Approximate values: calculated results with some random noise added.

The predicted metastable charge-state transition level (+2/+3) referenced to the VBM for S on O's site in monoclinic HfO2 (P21/c), using approximate HSE06, is 0.3 eV.
If you need the metastable charge-state transition level (−1/0) referenced to the VBM for a complex of an interstitial H atom and Be at the B position (H_i–Be_B) in hexagonal BN, approximate HSE06 gives about 5.58 eV.
Approximate PBE0 | a complex of a vacancy on the N sublattice and F at the O position (V_N–F_O) in Si2N2O (Cmc21) (remark: F_O–v_N can rearrange into a lower defect) | metastable charge-state transition level (+1/+2) referenced to the VBM | about 2.42 eV
Property: metastable charge-state transition level (−2/−1) referenced to the VBM; system: a complex of a vacancy on the Sb sublattice and Be at the Ga position (V_Sb–Be_Ga) in GaSb (remark: the host may rearrange around Be_Ga–v_Sb(-2)); approximate HSE06 value: about 0.24 eV.
Estimated metastable charge-state transition level (+2/+3) referenced to the VBM for a complex of a vacancy on the O sublattice and C at the O position (V_O–C_O) in α-quartz SiO2 (remark: C_O–v_O(+2) has rearranged away from the named sites; the host may rearrange around C_O–v_O(+2); a lower state of C_O–v_O(+2) may be missing; C_O–v_O(+2) may not be converged) (approximate r2SCAN): about -0.27 eV.
At the approximate r2SCAN level, the metastable charge-state transition level (−3/−2) referenced to the VBM for Ta at the Hf position (Ta_Hf) in polar orthorhombic HfO2 (Pca21) (remark: some electrons of Ta_Hf(-3) may be the host's own) is about 4.0 eV.
The approximate r2SCAN metastable charge-state transition level (+2/+3) referenced to the VBM for N at the O position (N_O) in baddeleyite-type HfO2 is 0.06 eV.
Checked the approximate r2SCAN metastable charge-state transition level (−1/0) referenced to the VBM for Cl on O's site next to F on O's site in alpha-Al2O3 (R-3c) and got 7.16 eV.
Estimated metastable charge-state transition level (+4/+5) referenced to the VBM for a complex of an interstitial H atom and S at the O position (H_i–S_O) in monoclinic HfO2 (remark: S_O–H_i(+5) may not be converged; a level of S_O–H_i may be missing) (approximate HSE06): 1.66 eV.
The metastable charge-state transition level (+4/+5) referenced to the VBM for a complex of C at the O position and Be at the Ga position (C_O–Be_Ga) in monoclinic Ga2O3 (remark: Be_Ga–C_O(+5) has rearranged away from the named sites; Be_Ga–C_O(+5) may not be converged), according to approximate HSE06, is 2.76 eV.
